Surrogate-model predictions

| formula | method | remark | W_sep [J m-2] |
|---|---|---|---|
| I4/mmm Pa(110)/P6/mmm YCu5(0001) interface | surrogate r2SCAN+rVV10 | - | 3.38 |
| Pm-3m TmIn3(100)/Im-3m Ir3Ge7(110) interface | surrogate r2SCAN+rVV10 | - | 2.38 |
| P6_3/mmc Re(0001)/P-31c Ti6O(0001) interface | surrogate r2SCAN+rVV10 | - | 5.48 |
| I4/mmm ZrH2(112)/Pm-3n Mo3Si(110) interface | surrogate r2SCAN+rVV10 | - | 3.19 |
| Fm-3m Co2MnSi(211)/P6_3/mmc TaS2(0001) interface | surrogate r2SCAN+rVV10 | - | 1.61 |
| Ibam Ti6Ge5(010)/Pnma NiGe(101) interface | surrogate r2SCAN+rVV10 | - | 3.08 |
| P4132 Mo3Al2C(110) on P4/mcc TaTe4(100) | surrogate r2SCAN+rVV10 | - | 1.56 |
| Pm-3m CoGa(110)/Pnma TlAgTe(100) interface | surrogate r2SCAN+rVV10 | this method failed a lab check: work of separation | 1.06 |
| Fd-3m LaRu2(100) on Pnma SrRuO3(100) | surrogate r2SCAN+rVV10 | - | 3.16 |
| R-3m YOF(0001)/R-3m Bi2Te3(0001) interface | surrogate r2SCAN+rVV10 | - | 0.24 |
| C2/m Ni3Sn4(100)/P6_3/mmc V2AlC(0001) interface | surrogate r2SCAN+rVV10 | - | 3.78 |
| Cmcm TaB(010) on Pnnm CuSe2(101) | surrogate r2SCAN+rVV10 | - | 4.67 |
| R3m NiS(02-21)/F-43m ZnTe(110) interface | surrogate r2SCAN+rVV10 | this method failed a lab check: work of separation | 0.51 |
| Pm-3m CoGa(111)/P6_3/mmc Pt2Si3(0001) interface | surrogate r2SCAN+rVV10 | - | 4.6 |
| I4/mcm Ta2Si(101)/P6_3/mmc Tm(0001) interface | surrogate r2SCAN+rVV10 | - | 3.39 |
| P-6m2 WC(11-20)/Immm Rb2PtS2(011) interface | surrogate r2SCAN+rVV10 | this method failed a lab check: work of separation | 0.99 |